Properties predicted by machine learning (not simulated directly).

Q: What does ML-HSE06 + SOC give for the interface of Al0.875Ga0.125As0.75P0.25 with Ge0.125Si0.875, (001) orientation, at the in-plane lattice constant of Si0.6875Ge0.3125 (remark: this method failed a lab check)?
A: The electron barrier from the first layer into the second is -0.25 eV.

Task: estimate the ML-HSE06 + SOC result for the interface of MgS with GaSb0.1875As0.8125, (001) orientation, at the in-plane lattice constant of GaAs (remark: this method failed a lab check).
Answer: electron barrier from the first layer into the second -0.54 eV

Task: estimate the ML-HSE06 + SOC result for In0.625Ga0.375As0.875P0.125/AlAs0.5625Sb0.4375 on GaAs0.8125P0.1875(001) (remark: this method failed a lab check).
Answer: electron barrier from the first layer into the second 0.37 eV

Q: What does ML-HSE06 + SOC give for the interface of Al0.75Ga0.25As0.6875Sb0.3125 with Ga0.8125In0.1875As, (001) orientation, at the in-plane lattice constant of GaAs (remark: this method failed a lab check)?
A: The electron barrier from the first layer into the second is -0.37 eV.

Q: What does ML-HSE06 + SOC give for the interface of In0.875Ga0.125As0.625P0.375 with In0.625Al0.1875Ga0.1875As, (001) orientation, at the in-plane lattice constant of GaSb (remark: this method failed a lab check)?
A: The electron barrier from the first layer into the second is 0.08 eV.

Task: estimate the ML-HSE06 + SOC result for the interface of Cd0.6875Mg0.3125S0.4375Se0.5625 with AlSb0.5625As0.4375, (001) orientation, at the in-plane lattice constant of ZnTe (remark: this method failed a lab check).
Answer: electron barrier from the first layer into the second 0.75 eV

Q: What does ML-HSE06 + SOC give for the interface of GaSb0.875As0.125 with AlSb, (001) orientation, at the in-plane lattice constant of InAs0.8125P0.1875 (remark: this method failed a lab check)?
A: The electron barrier from the first layer into the second is 0.44 eV.

Q: What does ML-HSE06 + SOC give for the interface of MgSe0.4375S0.5625 with In0.5625Al0.3125Ga0.125P, (001) orientation, at the in-plane lattice constant of GaAs (remark: this method failed a lab check)?
A: The electron barrier from the first layer into the second is -0.14 eV.

Task: estimate the ML-HSE06 + SOC result for In0.5625Al0.1875Ga0.25As0.5P0.5/AlAs on GaAs(001) (remark: this method failed a lab check).
Answer: electron barrier from the first layer into the second 0.12 eV

Q: What does ML-HSE06 + SOC give for CdSe/InAs0.75P0.25 on InP(001) (remark: this method failed a lab check)?
A: The electron barrier from the first layer into the second is -0.03 eV.

Task: estimate the ML-HSE06 + SOC result for the interface of In0.3125Ga0.6875As0.3125Sb0.6875 with AlSb0.5625As0.4375, (001) orientation, at the in-plane lattice constant of AlSb (remark: this method failed a lab check).
Answer: electron barrier from the first layer into the second 0.61 eV

Task: estimate the ML-HSE06 + SOC result for the interface of Cd0.8125Zn0.1875S with AlSb0.375As0.625, (110) orientation, at the in-plane lattice constant of InP (remark: this method failed a lab check).
Answer: electron barrier from the first layer into the second 0.94 eV

Task: estimate the ML-HSE06 + SOC result for the interface of Zn0.8125Cd0.1875S0.1875Se0.8125 with GaP0.1875As0.8125, (001) orientation, at the in-plane lattice constant of GaAs (remark: this method failed a lab check).
Answer: electron barrier from the first layer into the second 0.15 eV

Task: estimate the ML-HSE06 + SOC result for the interface of InP with In0.1875Al0.8125As0.75Sb0.25, (001) orientation, at the in-plane lattice constant of GaSb (remark: this method failed a lab check).
Answer: electron barrier from the first layer into the second 0.58 eV

Q: What does ML-HSE06 + SOC give for the interface of Ga0.3125Al0.6875P with In0.0625Ga0.9375As0.1875P0.8125, (001) orientation, at the in-plane lattice constant of Al0.4375Ga0.5625As (remark: this method failed a lab check)?
A: The electron barrier from the first layer into the second is 0.33 eV.

Q: What does ML-HSE06 + SOC give for Al0.875Ga0.125N/In0.125Al0.5Ga0.375N on Al0.9375Ga0.0625N(10−10) (remark: this method failed a lab check)?
A: The electron barrier from the first layer into the second is -0.95 eV.